However they are worded, all statements below give machine-learned estimates of the named method's results, not calculations or measurements. Some random noise has been added.

System: the Sb-on-Si substitution placed at the YSb-on-Si(100) interface (remark: an idealized interface); functional: ML-predicted r2SCAN; dopant segregation energy (best interface site relative to the semiconductor interior, negative if the interface is preferred): about -1.9 eV.
Modelling Al on the Si sublattice located at the Si(100)/ScP boundary (remark: an idealized interface) with ML-predicted r2SCAN, one finds that the interfacial segregation energy is about -1.7 eV.
The short answer is that the ML-predicted r2SCAN bulk-to-interface segregation energy for the Ni interstitial sitting between the TaAl3 film and the Ge(110) surface (remark: an idealized interface) is -1.43 eV.
In the case of the Sc_i defect located at the SiGe(110)/Ti5Ge3 boundary (remark: an idealized interface), the interfacial segregation energy from ML-predicted r2SCAN is -2.3 eV.
According to ML-predicted r2SCAN, the best-site segregation energy (interface minus semiconductor interior) for a single Cr interstitial at the boundary between Si(111) and a film of TiAl2 (remark: an idealized interface) equals -2.32 eV.
The ML-predicted r2SCAN result for the minimum segregation energy (interface minus semiconductor interior, at the most favourable site) of the Mg-on-Si substitution at the buried interface of Tl-covered Si(100) (remark: an idealized interface) is -2.75 eV.
Within the ML-predicted r2SCAN approximation, the segregation energy (negative when the best interface site is more stable than a site inside the semiconductor) for Sn occupying one Ge site placed at the ZrRh3-on-Ge(110) interface (remark: an idealized interface) takes the value about -0.32 eV.
Estimated bulk-to-interface segregation energy for an interface between Tl and SiGe(100) containing Al at a site normally held by Si (remark: an idealized interface) (ML-predicted r2SCAN): -0.11 eV.
The value we adopt for the ML-predicted r2SCAN segregation energy (dopant energy at the best interface site minus that inside the semiconductor) of a single W interstitial at the Zr6FeAl2 (relaxed from COD 8104156)/Si(100) interface (remark: an idealized interface) is about -2.2 eV.
The ML-predicted r2SCAN prediction for the best-site segregation energy of an extra Hf atom between lattice sites placed at the YRh2-on-Si(100) interface (remark: an idealized interface) is -2.6 eV.
The ML-predicted r2SCAN data give the bulk-to-interface segregation energy for an interface between Sb (arsenic type) and Si(110) containing an interstitial B atom (remark: an idealized interface) as -2.7 eV.
Result for the Cu/Si(100) interface with substitutional Te (remark: an idealized interface), ML-predicted r2SCAN level, segregation energy (negative when the best interface site is more stable than a site inside the semiconductor): -1.4 eV.
If you need the interface segregation energy (referenced to the dopant inside the semiconductor, negative if the best interface site attracts it) for Cl at an interstitial site at the Si(110) face beneath a layer of WGe2 (remark: an idealized interface), ML-predicted r2SCAN gives -3.6 eV.
The value we adopt for the ML-predicted r2SCAN segregation energy (minimum dopant energy over interface sites minus its energy within the semiconductor) of As occupying one Ge site at an interface site in the Ni2B/Ge(111) stack (remark: an idealized interface) is -0.59 eV.
Note on the Ag interstitial at the interface of NbGe2 on SiGe(110) (remark: an idealized interface): dopant segregation energy with ML-predicted r2SCAN is -2.2 eV.
Within the ML-predicted r2SCAN approximation, the interface segregation energy (lowest-energy interface site minus semiconductor bulk site) for an interstitial vanadium atom at the interface between NbN (rock salt) and Si(100) (remark: an idealized interface) takes the value about -3.0 eV.
Going by ML-predicted r2SCAN, the solute segregation energy (energy with the dopant at its preferred interface site less that with it in the semiconductor) for the Ti/SiGe(100) heterointerface hosting an interstitial Hf atom (remark: an idealized interface) should be -3.8 eV.
